ML estimates for known or invented materials (not first-principles results):

the silver rhodium boride Ag2RhB (Cmcm, No. 63) was studied in ML-DFT (r2SCAN), where its plasma frequency ωp equals 4.40 eV.
Within ML-DFT (r2SCAN), intermetallic Sc3Ru2Sn3 (C2/m, No. 12) is found to have a plasma frequency ωp of 3.20 eV.